Within ML-r2SCAN+rVV10 with HSE06 band edges, cubic GeTe (111) with a cubic BaMoO3 (110) overlayer (remark: this method failed a lab check) is found to have an electron barrier of 0.19 eV.

AlGaAs2 covered by Lu0.7Hf0.3O1.41N0.16 was studied in ML-r2SCAN with hybrid band edges (remark: a learned potential made the glass; this method failed a lab check), where its electron barrier equals 1.22 eV.

Within an ML model of a dielectric-dependent hybrid+SOC, β-Al0.75Ga1.25O3/β-Al1.5Ga0.5O3 on β-Al0.75In0.5Ga0.75O3(001) (remark: this method failed a lab check) is found to have an electron barrier from the first layer into the second of 0.61 eV.

Within ML-r²SCAN, amorphous Ta0.62Mo0.38 (remark: a learned potential made the glass) is found to have a density of 14.20 g/cm³.

Within ML-r2SCAN+rVV10, the (102) surface of K5RbTl6Cl18 (P21/c) (from the bulk band edges) is found to have an ionization energy of 6.32 eV.

Within ML-r2SCAN+rVV10 with HSE06 band edges, monolayer InSe on Ir(110) (remark: this method failed a lab check) is found to have an electron barrier of 0.70 eV.

NbSrTlS4 (P2_1/m) was studied in ML-r2SCAN+rVV10, where its mean electron mass equals 1.29 m_e.

Zn6TiZr2 (P6/mmm) was studied in ML-r²SCAN, where its bulk modulus equals 114 GPa.

Within ML-r²SCAN, Sc5Co2Pt4 (Pbam) is found to have an energy of formation of -0.96 eV/atom.

Within ML-HSE06, interstitial Ag in AgGa5S8 (F-43m) (remark: further charges may be stable) is found to have a transition level above valence band (+1/0) of 1.13 eV.

Within ML-r2SCAN+rVV10, Sc2Ca2Sb2S (Cmc2_1) is found to have a bulk modulus of 57 GPa.

Ba3Sb2S7 (C2/c) was studied in ML-r2SCAN+rVV10, where its bulk modulus equals 31.5 GPa.